Q: What does ML-r2SCAN+rVV10 give for one magnesium and one mercury atom with their lattice sites swapped in MgHg2S3 in Cc, monoclinic (charge: 0)?
A: The formation energy of a close antisite pair is 0.01 eV.

Q: What does ML-r2SCAN+rVV10 give for monolayer MoSi2N4 on Pb(100)?
A: The work per unit area to rigidly separate the interface is 0.28 J/m2.

Task: estimate the ML-HSE06 result for the GaInCa2O5(001) surface in Pnma, orthorhombic (from the bulk band edges).
Answer: ionisation energy 6.59 eV

Q: What does ML-r2SCAN+rVV10 give for Pt3Sn(111) bonded to Sn-ended Ti2SnC(0001) (remark: this method failed a lab check)?
A: The work of separation W_sep is 2.47 J/m2.

Task: estimate the ML-r2SCAN result for CuCNH2S2 in P212121, orthorhombic.
Answer: enthalpy of formation -0.13 eV/atom

Q: What does ML-r2SCAN give for Cu2Ir5Ta in I4/mmm, tetragonal?
A: The enthalpy of formation is -0.29 eV/atom.

Task: estimate the ML-r2SCAN result for the Na2NHSO3(100) surface in Pccn, orthorhombic.
Answer: surface energy 0.36 J/m2

Task: estimate the ML-r2SCAN result for Sn2Ga2BaSe3O12 in P-1, triclinic.
Answer: CBM effective mass 1.69 m_e